Estimated by a model fitted to DFT

| formula | method | work of separation [J/m²] |
|---|---|---|
| VTc(110) [Pm-3m] covered by Nb3Al2C(110) [P4132] | ML-r2SCAN+rVV10 | 4.29 |